{"formula": "ordered Cd0.25Zn0.75S", "sg": "No. 4", "case": "(20-1) surface", "xc": "ML-r2SCAN+rVV10", "valence band maximum below the vacuum level [eV]": 6.3}
{"formula": "GaInSrTe2Se2", "sg": "No. 2", "case": "(110) surface", "xc": "ML-r2SCAN meta-GGA", "valence band maximum below the vacuum level [eV]": 5.8}
{"formula": "chalcopyrite-type LiPN2", "case": "(111) surface", "xc": "ML-r2SCAN+rVV10", "valence band maximum below the vacuum level [eV]": 5.0}
{"formula": "C16H10", "sg": "No. 14", "case": "(110) surface", "xc": "ML-r2SCAN+rVV10", "valence band maximum below the vacuum level [eV]": 5.1}
{"formula": "AuAcO3", "sg": "No. 57", "case": "(010) surface", "xc": "ML-r2SCAN meta-GGA", "valence band maximum below the vacuum level [eV]": 5.2}
{"formula": "Sr4OF6", "sg": "No. 19", "case": "(010) surface", "xc": "ML-r2SCAN meta-GGA", "valence band maximum below the vacuum level [eV]": 4.8}
{"formula": "ZnBiNbO5", "sg": "P21/c", "case": "(21-1) surface", "xc": "ML-r2SCAN meta-GGA", "valence band maximum below the vacuum level [eV]": 6.7}
{"formula": "BiBSe2S", "sg": "No. 14", "case": "(010) surface", "xc": "ML-r2SCAN+D4", "valence band maximum below the vacuum level [eV]": 5.7}